Machine-learning estimates, not calculations

When trigonal Te(101̄0) with a tetragonal WB(001) overlayer is calculated with ML-r²SCAN+rVV10 (remark: this method failed a lab check: work of separation), the work of separation per unit area is 1.5 J/m2.